Predictions of a model fitted to DFT for real and hypothetical materials (not first-principles results):

We ran ML-r2SCAN+rVV10 on tetragonal CdIn2S4 (space group I-42m) (T = 300 K) and found that its isotopically pure lattice thermal conductivity is 7.0 W/m-K.